Task: estimate the ML-r²SCAN result for FeAg5 (space group No. 189).
Answer: imaginary part of the dielectric constant due to interband transitions at 1.5 eV 23

Q: What does ML-r²SCAN give for SrIrCu3 (space group No. 63)?
A: The imaginary part of the dielectric constant due to interband transitions at 1.5 eV is 22.